At the ML-r²SCAN+rVV10 level, PtPSe4 in P4/nmm shows a hyperbolic bandwidth of 0.257 eV.